Estimates for ideal, clean interfaces

Pnnm CrB4(100) on F-43m TiNiSn(110) by ML-r2SCAN+rVV10 (remark: this method failed a lab check: work of separation) → work of separation 4.16 J/m²
MgPdF6(01-12) [R-3]/ZnO(10-10) [P63mc] stack by ML-r2SCAN+rVV10 → work of separation 0.85 J/m²
Pt2Si(101) [I4/mmm]/RbHoO2(0001) [R-3m] stack by ML-r2SCAN+rVV10 (remark: this method failed a lab check: work of separation) → work of separation 0.54 J/m²
V3Si(100) [Pm-3n]/GaSe(0001) [P-6m2] stack by ML-r2SCAN+rVV10 (remark: this method failed a lab check: work of separation) → work of separation 1.37 J/m²
I4/mcm Mo5Si3(100) on Cmcm MgTi2O5(001) by ML-r2SCAN+rVV10 (remark: this method failed a lab check: work of separation) → work of separation 1.76 J/m²
TaAs(101) [I41md]/BaSiF6(11-20) [R-3m] stack by ML-r2SCAN+rVV10 (remark: this method failed a lab check: work of separation) → work of separation 0.28 J/m²
Fd-3m Bi2Ir2O7(111) on P-3m1 PtSe2(0001) by ML-r2SCAN+rVV10 → work of separation 1.22 J/m²
Cu(111) [Fm-3m]/PdHg(111) [P4/mmm] stack by ML-r2SCAN+rVV10 → work of separation 2.61 J/m²
Cmcm ScSi(010) on P4/nmm SnO(001) by ML-r2SCAN+rVV10 (remark: this method failed a lab check: work of separation) → work of separation 0.99 J/m²
BaPd(010) [Cmcm]/Xe(110) [Fm-3m] stack by ML-r2SCAN+rVV10 (remark: this method failed a lab check: work of separation) → work of separation 0.15 J/m²
BaTiO3(110) [P4mm]/Ca3WO6(10-1) [P21/c] stack by ML-r2SCAN+rVV10 → work of separation 2.3 J/m²
CaO(100) [Fm-3m]/MgTe2(100) [Pa-3] stack by ML-r2SCAN+rVV10 → work of separation 0.39 J/m²
TaB2(10-11) [P6/mmm]/FePt(101) [P4/mmm] stack by ML-r2SCAN+rVV10 → work of separation 3.28 J/m²
MnIr(110) [P4/mmm]/LaOBr(001) [P4/nmm] stack by ML-r2SCAN+rVV10 (remark: this method failed a lab check: work of separation) → work of separation 0.52 J/m²
CaWO4(112)/Sn(100) interface by ML-r2SCAN+rVV10 (remark: this method failed a lab check: a work of adhesion's change between two substrates) → work of separation 0.45 J/m²
In(101) [I4/mmm]/Tl(0001) [P63/mmc] stack by ML-r2SCAN+rVV10 → work of separation 0.9 J/m²